Output of a DFT surrogate for materials that may not exist (not calculations).

Hf₃TaAg₄P₆O₂₄ (C2, No. 5); ML-r2SCAN meta-GGA; average electron effective mass: 1.74 m0
Cu(C₂SO₄F₃)₂·4H₂O (P-1, No. 2); ML-r2SCAN+rVV10; average electron effective mass: 32 m0
KMn3AlO8 (Cm); ML-r2SCAN+U; average electron effective mass: 6.4 m0
Li₂InTe₂Au (Cmcm, No. 63); ML-r2SCAN+rVV10; average electron effective mass: 0.29 m0
SrY₂Sb₂O₇ (R32, No. 155); ML-r2SCAN meta-GGA; average electron effective mass: 0.87 m0
CsTlSiSe₃ (C2/m, No. 12); ML-r2SCAN+rVV10; average electron effective mass: 1.00 m0
K₃YAc₂O₆ (Cc, No. 9); ML-r2SCAN meta-GGA; average electron effective mass: 0.51 m0
Cs₂RbKV₂O₇ (C2/m, No. 12); ML-r2SCAN meta-GGA; average electron effective mass: 5.2 m0
Rb₃Na₉Bi₄ (Pm-3m, No. 221); ML-r2SCAN+rVV10; average electron effective mass: 0.090 m0
Lu₄Be₃O₉ (Pnn2, No. 34); ML-r2SCAN meta-GGA; average electron effective mass: 0.51 m0
SrGd₂Sc₂TiO₉ (R3, No. 146); ML-r2SCAN meta-GGA; average electron effective mass: 6.2 m0
N₁₃H₉FO₃ (P-1, No. 2); ML-r2SCAN+rVV10; average electron effective mass: 17.5 m0
C₇H₁₅ClPa₂O (P2₁, No. 4); ML-r2SCAN+rVV10; average electron effective mass: 30 m0
C₁₄H₁₄ClS (P-1, No. 2); ML-r2SCAN+rVV10; average electron effective mass: 4.0 m0
Sn2H3CPO3Cl2 (P-1); ML-r2SCAN+rVV10; average electron effective mass: 1.28 m0
Bi₂Mg₅NiO₉ (Aem2, No. 39); ML-r2SCAN+U; average electron effective mass: 0.48 m0
NaLiMgGe (F-43m, No. 216); ML-r2SCAN meta-GGA; average electron effective mass: 0.28 m0
NaTlZnF6 (P-31c); ML-r2SCAN meta-GGA; average electron effective mass: 0.71 m0
LiPbBrCl₂ (Cmcm, No. 63); ML-r2SCAN+rVV10; average electron effective mass: 0.64 m0
La₂ZnMnO₆ (C2/m, No. 12); ML-r2SCAN+U; average electron effective mass: 1.26 m0
NaKPtSe₂ (Imm2, No. 44); ML-r2SCAN+rVV10; average electron effective mass: 0.56 m0
K₂ZrW₃O₁₂ (R-3m, No. 166); ML-r2SCAN meta-GGA; average electron effective mass: 1.42 m0
Zn₂HfO₄ (I-42d, No. 122); ML-r2SCAN+rVV10, without spin-orbit coupling, over all directions; average electron effective mass: 0.37 m0
Na2YNpRh3O10 (Pnma); ML-r2SCAN meta-GGA; average electron effective mass: 4.4 m0